Machine-learning estimates, not calculations

Pm-3m ErMg(110) on P63mc AlN(10-10)
functional: estimated r²SCAN+rVV10
remark: this method failed a lab check: work of separation
work of separation: 2.38 J/m²

monoclinic V2O5 (001) covered by orthorhombic Na2PtO2 (011)
functional: estimated r²SCAN+rVV10
work of separation: 0.97 J/m²

Cmcm Hf3AlN(021) on Cmcm VB(010)
functional: estimated r²SCAN+rVV10
work of separation: 4.87 J/m²

I4/mcm W5Si3(110) on Fm-3m Pt(111)
functional: estimated r²SCAN+rVV10
work of separation: 5.12 J/m²

monoclinic ScTaO4 (110) covered by cubic Nb3Pt (110)
functional: estimated r²SCAN+rVV10
remark: this method failed a lab check: work of separation
work of separation: 2.65 J/m²

hexagonal K3Bi (0001) covered by tetragonal Hf2Ge (112)
functional: estimated r²SCAN+rVV10
remark: this method failed a lab check: work of separation
work of separation: 1.1 J/m²

NaCl-type LiI (100) covered by body-centered cubic Ta (110)
functional: estimated r²SCAN+rVV10
remark: this method failed a lab check: work of separation
work of separation: 0.66 J/m²

rhombohedral ZnSnF6 (01-12) covered by monoclinic Lu2WO6 (100)
functional: estimated r²SCAN+rVV10
work of separation: 1.09 J/m²

Fm-3m Au(111) on I-42d CuInSe2(103)
functional: estimated r²SCAN+rVV10
remark: this method failed a lab check: work of separation
work of separation: 1.25 J/m²

orthorhombic Ba2PdF6 (100) covered by monoclinic HfTe3 (001)
functional: estimated r²SCAN+rVV10
remark: this method failed a lab check: work of separation
work of separation: 0.15 J/m²

Pnma Ni2Si(001) on Pm-3n W(110)
functional: estimated r²SCAN+rVV10
work of separation: 5.68 J/m²

cubic Si (110) covered by hexagonal Ti2GaC (10-10)
functional: estimated r²SCAN+rVV10
remark: this method failed a lab check: work of separation
work of separation: 1.77 J/m²

Cu3Au-type VIr3 (100) covered by cubic Co2MnSi (211)
functional: estimated r²SCAN+rVV10
work of separation: 5.14 J/m²

tetragonal Sr2ZnN2 (001) covered by kesterite-type Cu2ZnSnS4 (001)
functional: estimated r²SCAN+rVV10
work of separation: 1.49 J/m²

face-centered cubic Pt (111) covered by CsCl-type HoRh (110)
functional: estimated r²SCAN+rVV10
work of separation: 4.14 J/m²

trigonal Mg3Sb2 (0001) covered by rhombohedral KErTe2 (10-11)
functional: estimated r²SCAN+rVV10
work of separation: 0.53 J/m²

I4/mmm Hf3Te2(001) on Fm-3m MgO(100)
functional: estimated r²SCAN+rVV10
remark: this method failed a lab check: work of separation
work of separation: 0.37 J/m²

monoclinic Ga2O3 (100) covered by tetragonal Nb5Se4 (110)
functional: estimated r²SCAN+rVV10
remark: this method failed a lab check: work of separation
work of separation: 0.51 J/m²

Y(0001) on NbN(110) (rock salt structure)
functional: estimated r²SCAN+rVV10
remark: this method has passed no lab check, and failed one on pairs that react
work of separation: 3.86 J/m²

P4/mmm TiAl(101) on Cmcm La3TaO7(110)
functional: estimated r²SCAN+rVV10
remark: this method failed a lab check: work of separation
work of separation: 1.58 J/m²

matlockite-type BaHBr (001) covered by trigonal SnS2 (0001)
functional: estimated r²SCAN+rVV10
work of separation: 0.28 J/m²

cubic GaN (110) covered by tetragonal Cu2S (100)
functional: estimated r²SCAN+rVV10
work of separation: 0.66 J/m²

rhombohedral TlSbTe2 (0001) covered by cubic CdSe (111)A
functional: estimated r²SCAN+rVV10
work of separation: 0.35 J/m²

I4/mmm KAgO(101) on Pnna BiNbO4(010)
functional: estimated r²SCAN+rVV10
work of separation: 0.78 J/m²

face-centered cubic Rh (100) covered by hexagonal Co (0001)
functional: estimated r²SCAN+rVV10
work of separation: 4.7 J/m²

hexagonal ZnO (10-10) covered by tetragonal CoPt (001)
functional: estimated r²SCAN+rVV10
remark: this method failed a lab check: work of separation
work of separation: 2 J/m²

cubic ThO2 (110) covered by tetragonal Sn (100)
functional: estimated r²SCAN+rVV10
remark: this method failed a lab check: work of separation
work of separation: 0.59 J/m²

cubic SrF2 (110) covered by cubic YPt3 (110)
functional: estimated r²SCAN+rVV10
remark: this method failed a lab check: work of separation
work of separation: 1.55 J/m²

trigonal InSiTe3 (0001) covered by trigonal Zr5Te6 (10-10)
functional: estimated r²SCAN+rVV10
remark: this method failed a lab check: work of separation
work of separation: 0.36 J/m²

trigonal Co2AlSi2 (0001) covered by cubic YPt3 (111)
functional: estimated r²SCAN+rVV10
work of separation: 3.31 J/m²

Fm-3m RbH(110) on Fm-3m NaBr(100)
functional: estimated r²SCAN+rVV10
work of separation: 0.36 J/m²

Pbcn V2C(110) on Pm-3m YbHg(110)
functional: estimated r²SCAN+rVV10
work of separation: 2.66 J/m²